Machine-learning estimates, not calculations

{"formula": "film of NbO(100) on CoCr2O4(100)", "xc": "ML-r2SCAN+rVV10", "remark": "this method failed a lab check: work of separation", "work of separation [J/m2]": 3.5}